Predictions of a model fitted to DFT (not simulated directly)

We ran ML-r2SCAN with HSE06's shift on melt-quenched amorphous Te₆₀Ge₂₅Se₁₅ (remark: a learned potential made the glass; this method failed a lab check) and found that its predicted Tauc band gap is 0.71 eV.
When the (100) surface of ScSnSbS5 in Pnma is calculated with an ML model of the study of adsorption in HSE06+D4 (starting from r2SCAN+rVV10's structures), the energy of adsorption of hydrogen from D4-corrected HSE06 is 0.28 eV.